Values estimated by a neural network for materials that may not exist:

ML-r2SCAN+rVV10 with HSE06 band edges gives single-layer WSi2N4 on a Pb(111) electrode (remark: this method failed a lab check) a Schottky barrier Φ_n of 0.64 eV.